According to ML-r2SCAN with HSE06 band edges, TiPt8 on top of 3C-SiC (110) (remark: this method failed a lab check) has an Ec − EF at the interface of 0.65 eV.